Machine-learning estimates, not calculations

ML-predicted r2SCAN predicts that Ge_{i} diffusion in zinc-blende GaP (2- charge state) has a migration barrier of 1.04 eV.

ML-predicted HSE06 gives V_{Se}-mediated C_{Se} diffusion in zinc-blende ZnSe (2- charge state) a migration barrier of 2.35 eV.

ML-predicted HSE06 predicts that a pair made of a Cd substitutional on Zr and a Re substitutional on Si in zircon (ZrSiO4) has a complex binding energy (Cd_{Zr}^{2-} + Re_{Si}^{+} -> (Cd_{Zr}-Re_{Si})^{-}, > 0 is attractive) of 0.97 eV.

ML-predicted HSE06 predicts that a pair made of a Fe substitutional on Sn and a N substitutional on O in rutile SnO2 (remark: shallow levels aren't counted) has a (4+/3+) defect level above the top of the valence band of 0.66 eV.

ML-HSE06 predicts that a pair made of a Cu substitutional on W and a P substitutional on Se in 2H-WSe2 in P63/mmc has a complex binding energy (Cu_{W}^{2-} + P_{Se}^{-} -> (Cu_{W}-P_{Se})^{3-}, > 0 is attractive) of -0.66 eV.

ML-predicted HSE06 gives V_{Ge}-mediated Sn_{Ge} diffusion in diamond-cubic Ge (2+ charge state) a migration barrier of 1.4 eV.

estimated r2SCAN predicts that N_{i} diffusion in 3C-SiC (1- charge state) has a migration barrier of 2.36 eV.

surrogate r2SCAN gives W_{i} diffusion in rhombohedral YOF (neutral charge state) a migration barrier of 2.11 eV.

estimated HSE06 predicts that Cu on Hf's site next to a vacancy of Hf in monoclinic HfO2 in P21/c has a complex binding energy (Cu_{Hf}^{3-} + V_{Hf}^{4-} -> (Cu_{Hf}-V_{Hf})^{7-}, > 0 is attractive) of -1.45 eV.

ML-r2SCAN gives V_{Ti}-mediated Lu_{Ti} diffusion in C54 TiSi2 a migration barrier of 4.1 eV.

ML-estimated HSE06 predicts that a pair made of a C substitutional on O and a Nb substitutional on Ga in β-Ga2O3 in C2/m has a complex binding energy (Fermi level at the conduction band minimum, > 0 is attractive) of 0.8 eV.

estimated r2SCAN gives V_{Zr}-mediated Pd_{Zr} diffusion in rock-salt ZrN a migration barrier of 3.11 eV.

surrogate HSE06 predicts that a pair made of a Ca substitutional on Si and a H interstitial defect in β-Si3N4 (remark: shallow levels aren't counted) has a (0/−) defect level above the top of the valence band of 1.12 eV.

ML-HSE06 predicts that interstitial Na next to interstitial O in C in Fd-3m (remark: shallow levels aren't counted) has a (+/−) defect level above the top of the valence band of 2.94 eV.

ML-HSE06 predicts that a pair made of a Fe substitutional on Si and a S substitutional on O in α-quartz SiO2 (remark: shallow levels aren't counted) has a (0/−) defect level above the top of the valence band of 3.51 eV.

ML-estimated HSE06 predicts that a pair made of a C interstitial defect and a Mn interstitial defect in zinc-blende InP has a complex binding energy (Fermi level at the conduction band minimum, > 0 is attractive) of 1.32 eV.